{"compound": "Fe2BaN2", "space_group": "No. 65", "method": "ML-DFT-PBEsol", "intrinsic resistivity at 300 K [uOhm cm]": 58}
{"compound": "KGe", "space_group": "No. 15", "system": "germanium vacancy", "method": "ML-DD-RSH-CAM", "remark": "further charges may be stable", "E(1+/0) - E_VBM [eV]": 0.85}
{"compound": "amorphous Ti0.9Sr0.1O1.9 on 4H-SiC", "method": "ML-r2SCAN with hybrid band edges", "remark": "a learned potential made the glass; this method failed a lab check", "conduction-band offset ΔE_c (barrier for electrons) [eV]": -0.39}
{"compound": "AuGa2O5", "space_group": "No. 33", "method": "ML-PBEsol+U", "high-frequency dielectric constant ε_∞": 7.52}